# Approximate values from a learned model for materials that may not exist

With ML-r2SCAN+rVV10, we obtain for bilayer Sb2Te2S (remark: this method failed a lab check) a work of separation of 0.309 J/m².

Calculations on monolayer MoSi2N4 on Tl(0001) with ML-r2SCAN+rVV10 yield a unrelaxed work of separation of 0.33 J/m².

Calculations on WC(10-10) [P-6m2] with a PrMg(100) [Pm-3m] overlayer, fit 2 with ML-r2SCAN+rVV10 (remark: this method failed a lab check) yield a work of separation of 3.30 J/m².

Calculations on an isolated Pt impurity in β-W with ML-r²SCAN yield a heat of solution from its element of -0.06 eV.

Calculations on InAs0.5Sb0.5/AlSb on InP(001) with ML-HSE06+SOC (remark: this method failed a lab check) yield an electron barrier from the first layer into the second of 0.72 eV.

With ML-r²SCAN, we obtain for LaNa₃O₃ [Pm-3m] a static permittivity of 14.4.

With ML-r2SCAN with HSE06's shift, we obtain for amorphous Ta84Hf12Zr4 oxynitride with 50% N (remark: a learned potential made the glass; this method failed a lab check) an estimated Tauc gap of 3.14 eV.

Calculations on IrPd/a-HfO₂ with ML-r²SCAN (remark: a learned potential made the glass; this method failed a lab check) yield an effective work function of 4.76 eV.

Calculations on Na3AgP4O8 [C2/m] with ML-HSE06 yield an estimated band gap of 3.75 eV.

With ML-r²SCAN, we obtain for Ca₂Hf₃O₁₄Ti₃ (001) [C2/c] (from the bulk band edges) an ionization potential of 6.93 eV.

With ML-r2SCAN with HSE06 band edges, we obtain for a Co-for-C substitution (CoC) in CO₄Ta [Cmmm] (remark: further charges may be stable) a transition level above valence band (0/-1) of 1.55 eV.

With ML-r2SCAN with HSE06 band edges, we obtain for Sr on In's site in Sr2In2O5 [Ima2] (in the growth that favours it most) (remark: further charges may be stable) a formation energy with Fermi level in mid gap of 1.13 eV.

With ML-r²SCAN, we obtain for melt-quenched amorphous Ni-B (47 at.% B, balance Ni) (remark: a learned potential made the glass) a formation energy of -0.12 eV/atom.

Calculations on the Ag(110)–1L PtS₂ interface with ML-r2SCAN+rVV10 yield a unrelaxed work of separation of 0.93 J/m².

Calculations on YInSn2SbPSe9 [P1] with ML-HSE06 yield an estimated band gap of 1.60 eV.

Calculations on melt-quenched amorphous Ge₂₀.₈Sr₁₉.₉Al₃.₅O₃₄.₁N₂₁.₈ with an ML model of a learned potential yield a density of 4.20 g/cm³.

With ML-r²SCAN, we obtain for the La_In + In_La antisite pair in InLa₃O₆ [R-3] (charge: 0) an energy to exchange two nearby atoms of 0.71 eV.

With ML-r²SCAN, we obtain for Rb3Eu2C2O8 [P63/mmc] a static permittivity of 10.0.

With ML-r2SCAN+rVV10, we obtain for amorphous Ni60Mo40 oxide (remark: a learned potential made the glass) a Young's modulus of 69 GPa.

Calculations on O on the F site (OF) in Ce₂Dy₃F₂LiO₈ [C2/c] with ML-r2SCAN with HSE06 band edges (remark: further charges may be stable; 4f levels left out) yield a transition level above valence band (0/-1) of 1.01 eV.

Calculations on CuMgSe₃Y [F-43m] with ML-HSE06 yield an electronic permittivity of 5.89.

Calculations on As₃MnS₆Tl [P31c] with ML-r2SCAN and PBEsol+U yield a static permittivity of 13.7.

Calculations on CuO₈W₂Y [P2/c] with ML-r²SCAN yield a hole mass of 3.3 m_e.

Calculations on chalcopyrite In₀.₅Ga₀.₅Sb (110) with ML-r2SCAN+rVV10 yield an ionization potential of 4.72 eV.